Machine-learning estimates, not calculations

formula  space group  system  theory  energy released by the reaction Fe_Hf(0) + Na_i(+1) → Fe_Hf–Na_i(+1) [eV]
HfO2  Pca21  complex of Fe at a Hf site and a Na interstitial  ML-predicted HSE06  0.35